* ZnBa3O(PO4)3 (Pnma): ML-r²SCAN+U n-type DOS effective mass 9.5 m0